PtS2(011) surface (space group P21/c), from the bulk band edges by ML-HSE -> ionization potential 6.42 eV
Sr3SbAs (space group Pnma), (010) surface, from the bulk band edges by ML-r²SCAN+rVV10 -> ionization potential 3.34 eV
Na3Tm2As3H6O12 (space group P-1), (10-1) surface, from the bulk band edges by ML-HSE (remark: 4f levels left out) -> ionization potential 7.04 eV
Na3BeBrF6 (space group P-1), (01-1) surface, from the bulk band edges by ML-r²SCAN -> ionization potential 6.77 eV
Cd4Mg3Te8Zn(211) surface (space group I-42d), from the bulk band edges by ML-HSE -> ionization potential 6.08 eV
BaSc2Te4(100) surface (space group Pnma), from the bulk band edges by ML-r²SCAN -> ionization potential 3.98 eV
O8SnTi3(101) surface (space group Immm), from the bulk band edges by ML-r²SCAN+rVV10 -> ionization potential 7.56 eV
Ag2AlInO4(11-20) surface (space group P-3m1), from the bulk band edges by ML-HSE -> ionization potential 5.77 eV